A fitted model's guesses for real and hypothetical materials (not calculations):

crystal  space group  functional  remark  result
Na4MgAs2  R-3m  ML-HSE06+D3  -  predicted Eg 1.11 eV
Ni2Ge/ZnSe(110) stack  -  ML-r2SCAN meta-GGA  -  interfacial energy per unit area (γ_int) 1.35 J m⁻²
SrMnCuF8  C2/m  ML-r2SCAN+U  -  hole effective mass 11.4 m₀
crystalline Ta3Ni on an a-HfO2 substrate  -  ML-r2SCAN meta-GGA  a learned potential made the glass; this method failed a lab check  EWF 3.82 eV
Cs3Bi2Cl9  P321  ML-r2SCAN+rVV10  -  hole effective mass 1.20 m₀
Cs3Ir8O16  C2/m  ML-HSE06 hybrid DFT  -  predicted Eg 0.00 eV
TcC3O3Cl  I-43m  ML-r2SCAN+rVV10  -  electron band mass 4.1 m₀
Sc3Hf on an a-ZrO2 substrate, with 4.5 O/nm² at the interface  -  ML-r2SCAN meta-GGA  a learned potential made the glass; this method failed a lab check  EWF 3.50 eV